triclinic MgCu$_{2}$NiTe$_{3}$As$_{2}$Pb$_{6}$ [P-1] / ML-HSE / estimated energy gap 0.11 eV
BeCO3 [R-3c], (01-114) surface / ML-r²SCAN / E$_{vac}$ − E$_{VBM}$ 7.42 eV
CrH15C19NO7 [P-1] / ML-HSE / estimated energy gap 2.73 eV
cubic YScF$_{6}$ [Fm-3m] / ML-HSE / estimated energy gap 9.45 eV
monoclinic Sr$_{6}$La$_{2}$As$_{3}$Sb$_{3}$ (100) surface [C2] / ML-RPBE / DFT-RPBE adsorption energy E$_{ads}$ of O -0.82 eV
YBi4Te2 [R-3m], (10-17) surface / ML-r²SCAN / WF 4.17 eV
triclinic Mg$_{3}$Sb$_{2}$P$_{4}$ [P1] / ML-r2SCAN+rVV10 / E$_{form}$ -0.38 eV atom⁻¹
Ca2OsIrO6 [C2/m], neutral Ir vacancy, Ir-rich / ML-r²SCAN / defect formation enthalpy ΔH$_{f}$ 1.23 eV
In$_{0.5625}$Al$_{0.1875}$Ga$_{0.25}$P/Ge heterojunction, pseudomorphic on InP(001) / ML-HSE06 + SOC (remark: this method failed a lab check) / conduction band step from In$_{0.5625}$Al$_{0.1875}$Ga$_{0.25}$P to Ge -0.46 eV
orthorhombic SrN$_{2}$O$_{4}$ [Pmna] / ML-r²SCAN / static dielectric constant κ 5.68
monoclinic TiSnF$_{6}$ (010) surface [Cc] / ML-r²SCAN / surface energy 0.19 J/m2
monoclinic Ra$_{3}$Mn$_{2}$RuO$_{9}$ [C2/c] / ML-r2SCAN+U / estimated energy gap 0.63 eV
trigonal LuSnAsO$_{6}$ [P312] / ML-HSE / estimated energy gap 4.86 eV
trigonal AgZnInF$_{6}$ [P-31c] / ML-r²SCAN / electronic dielectric constant 2.40
Na (100) (Im-3m)/Pd$_{2}$Si (10-10) (P-62m) junction / ML-r2SCAN+rVV10 (remark: this method failed a lab check) / work of separation per unit area 1.50 J/m2
tetragonal ScAl$_{3}$Te$_{6}$Se [I422] / ML-r2SCAN+rVV10 / estimated energy gap 1.06 eV
rhombohedral MgMoN$_{2}$ [R3m] / ML-r²SCAN / shear elastic modulus 190 GPa
K4GeSiSe6 [P1], at 300 K / ML-r2SCAN+rVV10 / isotope-pure lattice thermal conductivity (LTC) 0.39 W/m-K
ScGa2Sb3 [Cc], Sb vacancy, in the growth that favours it most / ML-r2SCAN+rVV10 with HSE06 band edges (remark: further charges may be stable) / defect formation energy with E$_{F}$ halfway between the VBM and CBM 2.12 eV
CdCN$_{2}$ (01-12) (R-3m)/ThOSe (001) (P4/nmm) junction / ML-r2SCAN+rVV10 (remark: this method failed a lab check) / work of separation per unit area 0.42 J/m2
LaSc0.5In0.5O3/PbHfO3 on KNbO3(001) / an ML model of a dielectric-dependent hybrid + SOC (remark: this method failed a lab check) / valence band step from PbHfO$_{3}$ to LaSc$_{0.5}$In$_{0.5}$O$_{3}$ -0.72 eV
amorphous Sr$_{0.82}$Al$_{0.06}$N$_{0.12}$ (2.096 g/cm3) / ML-r2SCAN+rVV10 (remark: a learned potential made the glass) / per-atom formation energy -0.18 eV atom⁻¹
rhombohedral Zr$_{3}$TaO$_{8}$ [R-3m] / ML-r²SCAN / bulk elastic modulus 219 GPa
Fm-3m Li2O(111) on I4/m Ga2Te5(121), fit 3 / ML-r2SCAN+rVV10 with HSE06 band edges / valence band step from Ga$_{2}$Te$_{5}$ to Li$_{2}$O -0.41 eV
BaPd (010) (Cmcm)/Cs (110) (Im-3m) junction / ML-r2SCAN+rVV10 (remark: this method failed a lab check) / work of separation per unit area 0.31 J/m2
orthorhombic Sr$_{2}$HoInSe$_{5}$ (130) surface [Cmc2$_{1}$], from the bulk band edges / ML-HSE (remark: 4f levels left out) / E$_{vac}$ − E$_{VBM}$ 5.62 eV
TlSbSe3 [R3m], (11-20) surface / ML-r²SCAN / surface energy 0.23 J/m2
monoclinic Sc$_{3}$Ta$_{2}$S$_{8}$ [C2/m] / ML-r²SCAN / plasma energy 1.80 eV
BaIrAs2 [Cmcm] / ML-r2SCAN+rVV10 / shear elastic modulus 38.8 GPa
amorphous Ge$_{0.06}$Sb$_{0.17}$Te$_{0.56}$Se$_{0.21}$ / ML-r2SCAN+rVV10 (remark: a learned potential made the glass) / per-atom formation energy -0.01 eV atom⁻¹
AgZr on a HfSiO$_{4}$ substrate / ML-r²SCAN (remark: a learned potential made the glass) / rigid work of separation 1.08 J/m2
cubic Na$_{3}$Co(CO$_{3}$)$_{2}$Br [Fd-3] / ML-r2SCAN+U (remark: without LO-TO splitting) / highest Γ-point phonon frequency 1501 cm⁻¹